compound	space group	method	result
La$_2$Sn$_5$ on an AlGaN$_2$ (0001) substrate	-	ML-r2SCAN	specific interface energy γ$_i$ 0.95 J m-2
Co$_{12}$Sc$_4$Mg$_9$Si$_6$N$_3$	Pmmn	ML-PBEsol	estimated band gap 0.00 eV